# Surrogate-model predictions

Task: estimate the ML-r2SCAN+rVV10 with HSE06 band edges result for the point defect In_Cd in CdGeP2 (cadmium germanium phosphide) in I-42d (remark: further charges may be stable).
Answer: transition level above valence band (+1/0) 1.65 eV